Properties predicted by machine learning for known or invented materials (not simulated directly).

When a B vacancy (V_B) in Ag2B2SeS3 (C2, #5) is calculated with ML-DD-RSH-CAM (remark: further charges may be stable), the transition level above valence band (0/-1) is 0.76 eV. We ran ML-DFT-r2SCAN on a stack with a mixed oxide of gadolinium (75%) and vanadium (25%) between amorphous SiO2 and amorphous HfO2 (remark: a learned potential made the glass; this method failed a lab check; the HfO2 is largely crystalline) and found that its threshold shift is -0.342 V. We ran ML-DFT-r2SCAN on WGa3N5 (P3m1, #156) and found that its predicted band gap is 0.32 eV. We ran ML-r²SCAN+rVV10 on Bi2Ca2KCs (P4mm, #99) and found that its hole mass is 2.90 m_e. When SInAl6 (P4/mmm, #123) is calculated with ML-DFT-r2SCAN, the formation energy is -0.06 eV per atom. When MnTi3N (Pm-3m, #221) is calculated with ML-DFT-r2SCAN, the predicted band gap is 0.00 eV. When the (111) surface of La3MnZn5Pd13 (P4/mmm) is calculated with ML-DFT-r2SCAN, the surface energy is 1.36 J/m². When non-crystalline Ga–Te–Se (28 at.% Ga, 58 at.% Te and 14 at.% Se) is calculated with ML-r²SCAN+D3 (remark: a learned potential made the glass), the formation energy is -0.20 eV/atom. When Ag2Ge2TeSe2S (Cmc21, #36) is calculated with ML-r²SCAN+rVV10, the hole mass is 0.70 m_e. We ran ML-DFT-r2SCAN on a neutral vanadium vacancy (Vac_V) in Ti2VSrO7 (Ama2, #40) (V-rich) and found that its formation energy is 6.78 eV. When Cr2GaBiSe6 (P21/m, #11) is calculated with ML-r²SCAN and PBEsol+U, the electronic permittivity is 12.6. When non-crystalline ZrNbHfOx (Zr:Nb:Hf = 55:28:17) is calculated with ML-DFT-r2SCAN (remark: a learned potential made the glass), the static dielectric constant is 22.9. When SrFrF4 (P21/c, #14) (300 K) is calculated with ML-r²SCAN+U, the isotopically pure lattice thermal conductivity is 1.08 W/(m K). We ran ML-DFT-r2SCAN on the (01-18) Nb3Si2 surface (R-3m, #166) and found that its work function is 4.16 eV. When Cs4K2CuSi2O8 (P21/c) is calculated with ML-r²SCAN+rVV10, without spin-orbit coupling, over all directions, the mean electron effective mass is 26.7 electron masses. We ran ML-r²SCAN+rVV10 on V(110) on V2C(111) (ζ-Fe2N structure) (remark: this method failed a lab check) and found that its work of separation is 4.86 J/m². When Mg on Ca's site in Ca2Sn (Pnma) is calculated with ML-DD-RSH-CAM (remark: further charges may be stable), the transition level above valence band (0/-1) is 0.54 eV. We ran ML-DFT-HSE06 on the (21-30) ScAgO2 surface (P63/mmc, #194) (from the bulk band edges) and found that its ionization potential is 5.66 eV. When Mn2Ge3O8 (P4332, #212) is calculated with ML-r²SCAN+U, the static dielectric constant is 9.9. We ran ML-r²SCAN+rVV10 with HSE06 band edges on the AlN (11-20)/MgMoN2 (10-12) interface and found that its valence offset (film less substrate) is -2.75 eV. When YSiBO5 (P-1, #2) is calculated with ML-DFT-r2SCAN, the formation energy is -3.22 eV per atom. When Bi (0001) bonded to LaScO3 (010) is calculated with ML-r²SCAN+rVV10 with HSE06 band edges, the electron barrier is 2.87 eV. We ran ML-DFT-r2SCAN on SnIn12As11 (Pna21, #33) and found that its formation energy is -0.30 eV per atom. We ran ML-r²SCAN+rVV10 on Re(0001) on B-ended ReB2(0001) (rhenium diboride structure) (remark: this method failed a lab check) and found that its work of separation is 4.34 J/m². We ran ML-DFT-r2SCAN on a dilute solid solution of selenium in body-centered cubic molybdenum and found that its heat of solution from its element is 1.50 eV. When the (110) surface of SrMgSi2O6 (C2/c) (from the bulk band edges) is calculated with ML-DFT-HSE06, the ionization potential is 8.36 eV. We ran ML-DFT-r2SCAN on MgPdCoHf (F-43m, #216) and found that its plasma frequency is 4.02 eV. We ran ML-r²SCAN with HSE06's shift on non-crystalline tellurium zirconium oxide (Te0.51Zr0.49O2) (remark: a learned potential made the glass; this method failed a lab check) and found that its predicted Tauc gap is 3.86 eV. We ran ML-DFT-r2SCAN on the (0001) surface of PtRhAl (R-3m) and found that its work function is 5.00 eV. When monolayer HfSe2 on VTe2 is calculated with ML-r²SCAN+rVV10 with HSE06 band edges (remark: this method failed a lab check), the electron barrier is 0.27 eV. When Ag5Au6Sb (Immm) is calculated with ML-DFT-r2SCAN, the shear modulus is 19.9 GPa. We ran ML-DFT-r2SCAN on LaScAl6O12 (C2/m) and found that its formation energy is -3.44 eV per atom.